ML-r2SCAN+rVV10 gives CuZn(110) on CdF2(111) (fluorite structure) (remark: this method failed a lab check) an interfacial work of separation of 0.70 J/m2.

ML-HSE predicts that the (0 1 1) surface plane of CuAsO₃F [P-1] (from the bulk band edges) has a VBM depth below vacuum of 9.17 eV.